Source of all values: a machine-learned model estimating the named method's output, not calculations or measurements. Some random noise has been added.

The short answer is that the ML-predicted HSE06 pairing energy (isolated neutral defects minus neutral pair, positive if bound) for the Mo interstitial adjacent to a single Zr interstitial in orthorhombic Si2N2O is about 2.47 eV.
For the defect in Si made by adding one Fe atom in an interstitial position to the vacancy-dopant cluster Sn2V, ML-predicted HSE06 gives the interstitial binding energy (relative to the existing neutral cluster and a distant neutral interstitial, positive if bound) as about 2.4 eV.
The ML-predicted HSE06 result for the association energy (energy released on pairing, with all species neutral) of the nearest-neighbour configuration of one Hf atom in an interstitial position and an empty Cd lattice site in CdTe (F-43m) is 3.9 eV.
The ML-predicted r2SCAN+rVV10 data give the relaxed film-substrate work of separation for a layer of Os(0001) on a substrate of delafossite-type PtCoO2(01-12) with an amount of F equivalent to 0.33 ML sandwiched between them (remark: this method has passed no lab check, and failed one on pairs that react) as 1.5 J/m².
In ML-predicted HSE06, the neutral complex binding energy associated with O at an interstitial site adjacent to Sb substituting for N in wurtzite GaN is 1.17 eV.
Q: What is the ML-predicted HSE06 defect-pair binding energy (all species neutral, positive for attraction) for the first-neighbour pair formed by an extra Zr atom between lattice sites and one Cr atom in an interstitial position in β-Si3N4? A: 1.8 eV.
The ML-predicted HSE06 prediction for the capture energy (drop in energy on adding one neutral interstitial to the neutral cluster) of one Cr atom in an interstitial position attached to a monovacancy with one S substituted in its first shell in germanium is 3.6 eV.
Note that the ML-predicted r2SCAN relaxed separation work (lower of the values for leaving the impurity on the film or on the substrate) for an overlayer of Pt3Sn(111) on TiC(001) (rock salt structure) with 2.1 S atoms per square nanometre at the buried interface (remark: not checked against measurements) is 1.3 J/m².
In ML-predicted r2SCAN+rVV10, the interfacial work of separation associated with In(101) on ScB2(10-11) (aluminium diboride structure) with an amount of S equivalent to 0.22 ML trapped beneath the film (remark: this method has passed no lab check, and failed one on pairs that react) is 1.2 J/m2.
The entry for a single Se atom replacing Si as a nearest neighbour of a single Sc interstitial in SiGe (F-43m) records the ML-predicted HSE06 association energy (energy released on pairing, with all species neutral) as about 1.2 eV.
For the minimum segregation energy (interface minus semiconductor interior, at the most favourable site) of the C interstitial at the buried interface of SrSi-covered Si(110) (remark: an idealized interface), ML-predicted r2SCAN yields -2.6 eV.
System: substitutional S on the Se site paired with Te at a site normally held by Se at nearest-neighbour distance in ZnSe (F-43m); functional: ML-predicted HSE06; pair binding energy (energy of the isolated neutral defects minus that of the neutral pair): 0.6 eV.
Based on ML-predicted r2SCAN+rVV10, the relaxed work of separation for an interface holding C at a dose of 8.8e14 cm^-2 between TiAl(101) and CaO(001) (rock salt structure) (remark: this method failed a lab check: a work of adhesion's change between two substrates) is estimated at 0.90 J/m2.
Result for YSi(010) (CrB structure) coated with Sr(001), with C at a coverage of 0.88 ML at the boundary (remark: not checked against measurements), ML-predicted r2SCAN level, work of separation: about 1.26 J/m2.
In the case of the Sb(0001)/TiSi2(001) (C54 structure) boundary decorated with a sheet density of 5.8e14 Cl atoms per cm² (remark: not checked against measurements), the work of separation from ML-predicted r2SCAN is 0.23 J/m2.
For the Na interstitial immediately neighbouring an extra H atom between lattice sites in silicon, ML-predicted HSE06 gives the pair binding strength (energy by which the neutral pair lies below its separate neutral constituents) as 0.9 eV.
For N at an interstitial site at the interface that Ge(110) forms with CuAl2 (remark: an idealized interface), we find the ML-predicted r2SCAN interfacial segregation energy to be -4.0 eV.
For a single Ta interstitial in the interfacial region of ScNi/Si(001) (remark: an idealized interface), ML-predicted r2SCAN gives the solute segregation energy (energy with the dopant at its preferred interface site less that with it in the semiconductor) as -2.00 eV.
